Estimates, from a fitted model

For each compound: ML-estimated enthalpy of formation ΔH_f [eV/atom]; ML-estimated incompressibility [gigapascals]; ML-estimated total thermal conductivity [W/(m K)]
LiH₃C₃N₃BrS₃ is -0.15, 11.3, 1.7
Yb3In11 is -0.37, 47.9, 24
NaH2PO3 is -1.78, 28.4, 2.2
Li₁₇Co₄ is 0.06, 20.6, 35
LaTeBr is -2.01, 44.3, 1.0
Y5Pd24 is -0.53, 150, 40
Mn₀.₉₈Fe₀.₀₂O₁.₀₁ is -1.99, 151, 7.3
Nb0.4Sb0.6 is -0.35, 104, 6.1